Surrogate-model predictions

[ML-predicted HSE06] monoclinic HfO2, complex of interstitial C and a single Ba atom replacing Hf at nearest-neighbour separation (remark: shallow levels aren't counted): -3/-4 level relative to the VBM = 4.27 eV
[ML-predicted HSE06] alpha-quartz SiO2 (space group P3221), Ge replacing a Si atom beside Be on the Si site (remark: shallow levels aren't counted): ε(-1/-2) − E_V = 3.04 eV